Crystal, Theory, Remark, ΔE_form [eV per atom]
amorphous Ge53In16Se19Te12, ML-r2SCAN+rVV10, a learned potential made the glass, -0.1
amorphous Bi24Te40S36, ML-r2SCAN+rVV10, a learned potential made the glass, -0.1
amorphous Ta71Zr19Ti10 oxide, ML-r2SCAN+rVV10, a learned potential made the glass, -3.2
a-Co0.72Fe0.2Zr0.03B0.05, ML-r2SCAN meta-GGA, a learned potential made the glass, 0.1
"non-crystalline C-Si-H (37 at.% Si and 18 at.% H, balance C, ρ = 2.236 g/cm³)", ML-r2SCAN+rVV10, a learned potential made the glass, 0.2
non-crystalline Ge0.32As0.48Se0.2, ML-r2SCAN+rVV10, a learned potential made the glass, 0.0
non-crystalline Ge0.33Si0.36Sb0.14Se0.17, ML-r2SCAN+rVV10, a learned potential made the glass, 0.1
non-crystalline Te0.35Ca0.25Al0.24B0.16O1.55, ML-r2SCAN+rVV10, a learned potential made the glass, -2.3
non-crystalline Y0.46La0.38Al0.16O1.5, ML-r2SCAN+rVV10, a learned potential made the glass, -3.7
non-crystalline Sn0.64Zn0.23W0.13O1.9, ML-r2SCAN+rVV10, a learned potential made the glass, -1.8
amorphous W91H9 at 2.269 g/cm³, ML-r2SCAN+rVV10, a learned potential made the glass, 0.5
a-Ni0.36Fe0.33Ta0.08B0.23, ML-r2SCAN meta-GGA, a learned potential made the glass, -0.1
non-crystalline Ga0.56Ge0.15Se0.29, ML-r2SCAN+rVV10, a learned potential made the glass, -0.2
amorphous Bi74Te19Ga7 oxide, ML-r2SCAN+rVV10, a learned potential made the glass, -1.3
amorphous Ta92Zn8 oxide, ML-r2SCAN+rVV10, a learned potential made the glass, -3.0
non-crystalline Sn0.29Te0.43Se0.28, ML-r2SCAN+rVV10, a learned potential made the glass, -0.1